# Machine-learning estimates for materials that may not exist

ML-r2SCAN+rVV10 shifted to the HSE06 gap run on MgCd2SeS2 (space group Cc) finished: estimated excess of the optical onset over the energy gap = 0.050 eV
ML-r2SCAN+rVV10 shifted to the HSE06 gap run on H22C32SBrO12 (space group P21) finished: estimated excess of the optical onset over the energy gap = 0.058 eV
ML-r2SCAN+rVV10 shifted to the HSE06 gap run on Ba3In2Se6 (space group C2/c) finished: estimated excess of the optical onset over the energy gap = 0.125 eV
ML-r2SCAN+U shifted to the HSE06 gap run on HgMnTeO6 (space group P321) finished: estimated excess of the optical onset over the energy gap = 0.418 eV
ML-r2SCAN+rVV10 shifted to the HSE06 gap run on B16H15N3O2 (space group Cc) finished: estimated excess of the optical onset over the energy gap = 0.070 eV
ML-r2SCAN shifted to the HSE06 gap run on KSeH (space group Ama2) finished: estimated excess of the optical onset over the energy gap = 0.078 eV
ML-r2SCAN shifted to the HSE06 gap run on ZnAu2F8 (space group P4/mcc) finished: estimated excess of the optical onset over the energy gap = 0.600 eV
ML-r2SCAN shifted to the HSE06 gap run on Pb2CoMoO6 (space group C2/m) finished: estimated excess of the optical onset over the energy gap = 0.307 eV